# Predictions of a model fitted to DFT for known or invented materials (not calculations)

1. cubic CsF(100)/rock-salt LiH(100) heterointerface: ML-r²SCAN+rVV10 with HSE06 band edges valence offset (film less substrate) -3.8 eV
2. monoclinic ZnWO4(010)/cubic BeS(111)B heterointerface: ML-r²SCAN+rVV10 with HSE06 band edges valence offset (film less substrate) -2.6 eV